Estimated by a model fitted to DFT

wurtzite gallium(III) nitride, Ga-site Mo neighboring Ga-site Mo
functional: ML-predicted HSE06
Eb (Mo_Ga^0 + Mo_Ga^+ -> (Mo_Ga–Mo_Ga)^+, positive = bound): 0.54 eV

InGaZnO4 (P2/m), Be on Ga's site next to F on O's site, an ordered alloy
functional: estimated HSE06
Eb (neutral pair from neutral constituents, positive = bound): 3.09 eV

monoclinic HfO2 (P21/c), vacancy of Hf next to interstitial O
functional: surrogate HSE06
Eb (Fermi energy at mid-gap, positive = bound): 0.54 eV

ordered zinc-blende Si0.5Ge0.5, Ni_i migration, q=0
functional: ML-predicted r²SCAN
migration barrier: 0.51 eV